ML-HSE06 + spin-orbit coupling gives the ZnSTe (50% Te)–AlAsP (12.5% P) heterointerface grown on GaAs(001) (remark: this method failed a lab check) a hole barrier from the first layer into the second of 0.2 eV.

ML-HSE06, on the structure from r²SCAN gives KBa3Ga2FeO8 (Pc) an electronic permittivity of 3.4.

ML-r²SCAN with HSE06 band edges predicts that substitutional Si on the Zr site in BaZrO3 (I4/mcm) (in the growth that favours it most) (remark: further charges may be stable) has a formation energy with Fermi level in mid gap of 1.9 eV.

ML-HSE06 gives the (0001) surface of SrAs2O6 (P-31m) (from the bulk band edges) an ionization potential of 5.2 eV.

ML-r²SCAN predicts that Ho/ZnO(10-10) has an interface energy of -7.1 J/m².

ML-r²SCAN predicts that Hf2CuGe4 (Cmcm) has a plasma frequency of 3.5 eV.

ML-r²SCAN with HSE06 band edges predicts that YNi/CdZnTe2(001) (remark: this method failed a lab check) has an electron barrier of 0.3 eV.

ML-r²SCAN gives ZnCuAl6 (P4/mmm) an estimated band gap of 0.0 eV.